Rb3Y2US6 (P21/m, No. 11) / ML-r2SCAN+rVV10 / hole effective mass mh*: 12.3 m₀
NdPaO4 (I41/amd, No. 141) / ML-r²SCAN / hole effective mass mh*: 1.48 m₀
VIn2PO8 (Pnc2, No. 30) / ML-r²SCAN / hole effective mass mh*: 3.5 m₀
MgHgTe2 (I-42d) / ML-r2SCAN+rVV10 / hole effective mass mh*: 0.71 m₀
CsKF2 (Cm, No. 8) / ML-r2SCAN+rVV10 / hole effective mass mh*: 4.1 m₀
SrMgTe2PtO10 (P6322) / ML-r2SCAN+U / hole effective mass mh*: 5.5 m₀
PuUSnWO10 (P-1) / ML-r²SCAN / hole effective mass mh*: 6.0 m₀
NaY2RuIrH12 (R3m, No. 160) / ML-r²SCAN / hole effective mass mh*: 10.4 m₀